Surrogate-model predictions

Crystal & Method & Remark & Work of separation [J/m²] \\
\hline
HfB$_2$(10$\bar{1}$1) [P6/mmm] grown on Nb$_5$N$_6$(0001) [P6$_3$/mcm] & ML-estimated r2SCAN+rVV10 & - & 2.73 \\
SmRh(110) [Pm$\bar{3}$m] grown on Ga$_2$O$_3$(01$\bar{1}$2) [R$\bar{3}$c] & ML-estimated r2SCAN+rVV10 & this method failed a lab check: work of separation & 2.48 \\
PrCd(110) [Pm$\bar{3}$m] grown on ScRh$_3$(100) [Pm$\bar{3}$m] & ML-estimated r2SCAN+rVV10 & - & 3.91 \\
CoGe(100) [C2/m] grown on Li$_2$CN$_2$(101) [I4/mmm] & ML-estimated r2SCAN+rVV10 & this method failed a lab check: work of separation & 0.67 \\
Pd$_3$Sn(111) [Pm$\bar{3}$m] grown on CuS(0001) [P6$_3$/mmc] & ML-estimated r2SCAN+rVV10 & - & 1.58 \\
Pt(111)/Si-ended FeSi-type CoSi(111) & ML-estimated r2SCAN+rVV10 & this method has passed no lab check, and failed one on pairs that react & 3.99 \\
Sb$_2$Te(0001) [P$\bar{3}$m1] grown on MoSi$_2$(001) [I4/mmm] & ML-estimated r2SCAN+rVV10 & - & 0.99 \\
K(110)/GeO$_2$(110) (rutile type) & ML-estimated r2SCAN+rVV10 & this method failed a lab check: a work of adhesion's change between two substrates & 1.15 \\
Cu$_2$CdSiS$_4$(010) [Pmn2$_1$] grown on Cu$_2$ZnSiS$_4$(010) [Pmn2$_1$] & ML-estimated r2SCAN+rVV10 & - & 0.84 \\
Ca(001)/CuAl2-type Ta$_2$Si(112) & ML-estimated r2SCAN+rVV10 & this method has passed no lab check, and failed one on pairs that react & 2.18 \\
CrO$_2$(110) [P4$_2$/mnm] grown on Zn$_2$SnO$_4$(010) [Imma] [spinel (110)] & ML-estimated r2SCAN+rVV10 & this method failed a lab check: work of separation & 1.53 \\
Fe$_4$N(110) [Pm$\bar{3}$m] grown on Hf$_3$Ge$_2$(100) [P4/mbm] & ML-estimated r2SCAN+rVV10 & - & 3.97 \\